# Machine-learning estimates for materials that may not exist (not first-principles results)

When tetragonal Al6 Hg1 Nb1 in P4/mmm is calculated with ML-DFT (r2SCAN), the intensity reflection coefficient at 650 nm is 59.0 %.

We ran ML-DFT (r2SCAN) on cubic Ir1 Pd4 Ti1 in F-43m and found that its intensity reflection coefficient at 650 nm is 66.6 %.

We ran ML-DFT (r2SCAN) on monoclinic Ir2 P1 Si1 in P21/c and found that its intensity reflection coefficient at 650 nm is 44.6 %.

We ran ML-DFT (r2SCAN) on orthorhombic Ge3 Pd2 W1 in Cmmm and found that its intensity reflection coefficient at 650 nm is 56.3 %.

When monoclinic Cu1 S3 Y4 in P2/c is calculated with ML-DFT (r2SCAN), the intensity reflection coefficient at 650 nm is 49.4 %.

When cubic Rh2 S4 Te1 in Fd-3m is calculated with ML-DFT (r2SCAN), the intensity reflection coefficient at 650 nm is 43.0 %.

We ran ML-DFT (r2SCAN) on hexagonal C6 Pa2 Ta3 U1 in P63/mcm and found that its intensity reflection coefficient at 650 nm is 51.8 %.

When tetragonal La2 Rh9 Ta1 in P4/mmm is calculated with ML-DFT (r2SCAN), the intensity reflection coefficient at 650 nm is 63.8 %.

We ran ML-DFT (r2SCAN) on tetragonal Au3 Cu10 In3 Lu6 U2 V3 in P4mm and found that its intensity reflection coefficient at 650 nm is 56.1 %.

We ran ML-DFT (r2SCAN) on cubic Al1 Cu4 Y1 in F-43m and found that its intensity reflection coefficient at 650 nm is 73.3 %.

When tetragonal Ag2 La1 Zn2 in I4/mmm is calculated with ML-DFT (r2SCAN), the intensity reflection coefficient at 650 nm is 69.5 %.

When hexagonal Ba6 In2 Zn1 in P-62m is calculated with ML-DFT (r2SCAN), the intensity reflection coefficient at 650 nm is 55.2 %.

When orthorhombic Ag3 Al12 Fe1 Zr3 in Cmmm is calculated with ML-DFT (r2SCAN), the intensity reflection coefficient at 650 nm is 56.6 %.

We ran ML-DFT (r2SCAN) on orthorhombic Ca3 Ge4 La1 in Imm2 and found that its intensity reflection coefficient at 650 nm is 38.4 %.

We ran ML-r2SCAN+rVV10 on monoclinic As2 Bi1 Ca4 in Cm and found that its intensity reflection coefficient at 650 nm is 22.5 %.

We ran ML-DFT (r2SCAN) on trigonal Pt3 Re7 in P3m1 and found that its intensity reflection coefficient at 650 nm is 63.0 %.

We ran ML-DFT (r2SCAN) on monoclinic Nb3 Ni4 Pt5 Ru3 Zn9 in P21/c and found that its intensity reflection coefficient at 650 nm is 60.2 %.

We ran ML-DFT (r2SCAN) on cubic Ag4 Ga3 Sc8 Sn1 in Pm-3m and found that its intensity reflection coefficient at 650 nm is 49.9 %.

We ran ML-DFT (r2SCAN) on cubic ordered Ga0.125Al0.875 in Fm-3m and found that its intensity reflection coefficient at 650 nm is 87.1 %.

When orthorhombic Mo1 Ta1 W6 in Cmmm is calculated with ML-DFT (r2SCAN), the intensity reflection coefficient at 650 nm is 58.5 %.

When monoclinic As1 Er4 P1 Se2 in P2/m is calculated with ML-DFT (r2SCAN), the intensity reflection coefficient at 650 nm is 15.6 %.

We ran ML-DFT (r2SCAN) on La16Zn3In12Co8Rh4 in Fmm2 and found that its intensity reflection coefficient at 650 nm is 55.7 %.

We ran ML-DFT (r2SCAN) on monoclinic La2 Mg3 Rh2 in C2/m and found that its intensity reflection coefficient at 650 nm is 55.2 %.

When trigonal P2 Pd1 Rh1 Sr1 in P3m1 is calculated with ML-DFT (r2SCAN), the intensity reflection coefficient at 650 nm is 50.2 %.

When tetragonal Al2 Pt7 Sn1 in I4/mmm is calculated with ML-DFT (r2SCAN), the intensity reflection coefficient at 650 nm is 61.8 %.

When tetragonal Ir1 Nb1 Rh1 Zn1 in I-4m2 is calculated with ML-DFT (r2SCAN), the intensity reflection coefficient at 650 nm is 54.2 %.

We ran ML-DFT (r2SCAN) on tetragonal Au1 Nb2 Pd3 in P4mm and found that its intensity reflection coefficient at 650 nm is 53.1 %.

When PrCu4Cd in F-43m is calculated with ML-DFT (r2SCAN), the intensity reflection coefficient at 650 nm is 64.4 %.

We ran ML-DFT (r2SCAN) on tetragonal Ca1 In8 Rh4 in I4/mmm and found that its intensity reflection coefficient at 650 nm is 52.2 %.

We ran ML-DFT (r2SCAN) on tetragonal Ni1 Rh3 Ti4 in P4/mmm and found that its intensity reflection coefficient at 650 nm is 49.3 %.

We ran ML-DFT (r2SCAN) on orthorhombic Ga1 Ni2 V2 in Cmmm and found that its intensity reflection coefficient at 650 nm is 56.5 %.

When monoclinic Ga5 Ge5 In10 Ti2 in C2/m is calculated with ML-DFT (r2SCAN), the intensity reflection coefficient at 650 nm is 72.9 %.